# Approximate values from a learned model for real and hypothetical materials (not first-principles results)

ML-r2SCAN with hybrid band edges run on a-Si0.7Lu0.3O1.85/SiGe (remark: a learned potential made the glass; this method failed a lab check) finished: electron barrier height = 2.98 eV
ML-r2SCAN+rVV10 run on Ba2SSe (P4/mmm, #123) finished: average electron effective mass = 0.43 m_e
ML-HSE run on BaZrGe2O7 (C2, #5), K dopant on a Ba site (remark: further charges may be stable) finished: transition level ε(+/0) measured from the VBM = 0.34 eV
ML-HSE06 on a learned potential's paths run on GeTiO4 (P-1, #2), O vacancy (V_O) diffusion, ion charge: -2, path: the easiest finished: migration barrier = 0.91 eV
ML-r2SCAN+rVV10 with HSE06 band edges run on F-43m CdSe(110) on P-421m AgYTe2(001), fit 2 finished: ΔE_v (CdSe relative to AgYTe2) = -0.89 eV
ML-r2SCAN+rVV10 with HSE06 band edges run on WSi2(101) [I4/mmm] contact on SrMg2Bi2(0001) [P-3m1] (remark: this method failed a lab check) finished: E_c − E_F at the interface = 0.49 eV
ML-r2SCAN+rVV10 with HSE06 band edges run on NbAs2(001) [C2/m] contact on SrAgP(0001) [P63/mmc] (remark: this method failed a lab check) finished: E_c − E_F at the interface = 0.93 eV
ML-r²SCAN run on BaSc2S4 (Pnma), (001) surface, from the bulk band edges finished: VBM depth below vacuum = 5.62 eV
ML-r2SCAN with HSE06 band edges run on YAs/c-BN(001) interface (remark: this method failed a lab check) finished: E_c − E_F at the interface = 3.67 eV
ML-r2SCAN+rVV10 run on O10H10Br2CdN2 (Pnnm, #58) finished: average electron effective mass = 2.39 m_e
ML-r2SCAN+rVV10 run on C16H18AuCl2NO2 (P-1, #2) finished: hole effective mass m_p* = 8.3 m_e
an ML model of the study of a defect (r2SCAN+rVV10, against HSE06's band edges) run on NaPtPaS3 (P-1), interstitial Pa (remark: further charges may be stable) finished: E_f(defect) at E_F = (E_V + E_C)/2 for the most favorable chemical potentials = 4.06 eV
ML-r2SCAN+rVV10 run on amorphous Te0.34As0.28Sb0.23Se0.15 (remark: a learned potential made the glass) finished: formation energy relative to the pure elements = 0.03 eV/atom
ML-r²SCAN run on Rb2MgSiTe4 (I-42m, #121), temperature: 300 finished: average lattice thermal conductivity κ_L at 300 K without isotope scattering (Boltzmann transport equation, r2SCAN) = 1.14 W m⁻¹ K⁻¹
ML-r2SCAN with HSE06 band edges run on FeAs4 (C2221, #20), N dopant on an As site (remark: further charges may be stable) finished: transition level ε(+/0) measured from the VBM = 0.76 eV
ML-r2SCAN+rVV10 run on Cs3BiU2S6 (C2/m, #12) finished: average electron effective mass = 1.37 m_e
ML-r²SCAN run on Cu2AgO (Fmm2, #42) finished: formation energy = -0.28 eV/atom
ML-r2SCAN+rVV10 run on amorphous boron-nitrogen-hydrogen (48 at.% B, 44 at.% N and 8 at.% H, mass density 3.420 g cm⁻³) (remark: a learned potential made the glass) finished: formation energy relative to the pure elements = -0.63 eV/atom
ML-r²SCAN run on BaIr2Cu (R3m, #160) finished: bulk modulus K = 97 GPa
ML-r²SCAN run on Mn3Ag (P63/mmc, #194), manganese–silver anti-site defect pair, charge: 0 finished: formation energy of a close antisite pair = 0.34 eV
ML-r2SCAN+rVV10 run on Li3AlGe2Pd2S8 (Pnnm) finished: bulk modulus K = 49.0 GPa
an ML model of a dielectric-dependent hybrid + spin-orbit coupling run on PbHfxTi1−xO3 (x = 0.25)/LaScO3 interface, pseudomorphic on PbSn0.5Ti0.5O3(001) (remark: this method failed a lab check) finished: ΔE_c (LaScO3 relative to PbHf0.25Ti0.75O3) = 2.74 eV
ML-HSE run on Na2AuSb (Cmcm, #63), Co dopant on an Au site (remark: further charges may be stable) finished: transition level ε(+/0) measured from the VBM = 0.15 eV
an ML model of an optimally tuned hybrid with spin-orbit coupling run on In8SnO19 (P21, #4) finished: estimated energy band gap = 3.43 eV